Surrogate-model predictions

monoclinic TaAs2(20-1)/cubic Rb2O(111) interface / ML-estimated r2SCAN+rVV10 (remark: this method failed a lab check: work of separation) / W_sep: 0.64 J m-2
Imma BaAg2(011) on C2/m As2Te3(001) / ML-estimated r2SCAN+rVV10 (remark: this method failed a lab check: work of separation) / W_sep: 1.13 J m-2
Ag(111) on WO3(001) (monoclinic tungsten trioxide structure) / ML-estimated r2SCAN+rVV10 (remark: this method failed a lab check: a work of adhesion's change between two substrates) / W_sep: 0.66 J m-2
C49 ZrSi2(001)/orthorhombic Y3TaO7(010) interface / ML-estimated r2SCAN+rVV10 (remark: this method failed a lab check: work of separation) / W_sep: 1.2 J m-2
P63/mmc Ti2AlC(0001) on Pm-3m TbMg(100) / ML-estimated r2SCAN+rVV10 / W_sep: 2.93 J m-2
cubic Fe(100)/orthorhombic Ag2O3(010) interface / ML-estimated r2SCAN+rVV10 (remark: this method failed a lab check: work of separation) / W_sep: 6 J m-2
orthorhombic YSi(001)/D03 LaMg3(110) interface / ML-estimated r2SCAN+rVV10 / W_sep: 1.66 J m-2
hexagonal TiSe(10-10)/marcasite-type CuSe2(010) interface / ML-estimated r2SCAN+rVV10 / W_sep: 1.04 J m-2